Surrogate-model predictions

Formula; Theory; Remark; Work of separation [J/m²]
Cmcm ZrSi2(001) on Fm-3m PaN(100); estimated r²SCAN+rVV10; -; 2.27
Pnma IrSi(010) with a Fm3̄m Au(110) overlayer; estimated r²SCAN+rVV10; -; 2.62
I4/mmm Y₂BiO₂(001) with an Im3̄m Nb(111) overlayer; estimated r²SCAN+rVV10; -; 2.92
P3̄m1 HfTe₂(0001) with an Im3̄m Nb(111) overlayer; estimated r²SCAN+rVV10; -; 1.71
R3̄m AgInO₂(011̄2) with a Cmcm NbB(010) overlayer; estimated r²SCAN+rVV10; this method failed a lab check: work of separation; 2.65
Fm3̄m Pt(100) with a P6/mmm ScB₂(0001) overlayer; estimated r²SCAN+rVV10; -; 6.26
I4/mcm Mo5Si3(101) on Pnma NaMgF3(001); estimated r²SCAN+rVV10; this method failed a lab check: work of separation; 0.77
I4/mmm Pt2Si(100) on Fm-3m HgF2(100); estimated r²SCAN+rVV10; this method failed a lab check: work of separation; 2.14
Pm3̄m Ca₃SnO(100) with a Pm3̄m ScAl₃(110) overlayer; estimated r²SCAN+rVV10; this method failed a lab check: work of separation; 1.11
I41/a BaMoO4(101) on Fm-3m PbF2(111); estimated r²SCAN+rVV10; -; 0.48
I4₁/a CaMoO₄(001) with a P4/nmm PrOI(001) overlayer; estimated r²SCAN+rVV10; -; 0.25
P3̄m1 MgCl₂(0001) with a P3₁21 GaPO₄(0001) overlayer; estimated r²SCAN+rVV10; -; 0.15
Fm3̄m TiC(100) with a P6̄m2 WC(101̄0) overlayer; estimated r²SCAN+rVV10; -; 3.15
F4̄3m ScNiSb(100) with a Pbcn FeAl₃Si₂(100) overlayer; estimated r²SCAN+rVV10; this method failed a lab check: work of separation; 2.09
I4₁/amd ScVO₄(101) with an I4₁md TaAs(001) overlayer; estimated r²SCAN+rVV10; this method failed a lab check: work of separation; 2.15
R3̄m Ca₂Pt₃O₈(0001) with a R3̄m Ti₈C₅(0001) overlayer; estimated r²SCAN+rVV10; this method failed a lab check: work of separation; 6.33
R3̄ ZnTiO₃(101̄4) with an I4̄3d Sc₄C₃(110) overlayer; estimated r²SCAN+rVV10; -; 3.04
Cd(0001)–ZrC(110) (rock salt structure) interface; estimated r²SCAN+rVV10; this method has passed no lab check, and failed one on pairs that react; 2.32
Pm3̄m SrTl(110) with a Fm3̄m LaH₂(111) overlayer; estimated r²SCAN+rVV10; -; 1.05
Fm3̄m Li₂Se(111) with a P4₂/n Ag₄SiO₄(101) overlayer; estimated r²SCAN+rVV10; -; 1.36
Im3̄m Li(110) with a Fd3̄m LiGa(110) overlayer; estimated r²SCAN+rVV10; -; 1.41
I4̄2d ZnCN₂(100) with a P6₃/mmc ZrNi₃(0001) overlayer; estimated r²SCAN+rVV10; this method failed a lab check: work of separation; 1.53
I4/mmm Bi₂O₂Se(101) with an Im3̄m K(111) overlayer; estimated r²SCAN+rVV10; this method failed a lab check: work of separation; 0.84
R3m InSe(0001) on Pmmm KAuO2(011); estimated r²SCAN+rVV10; -; 0.31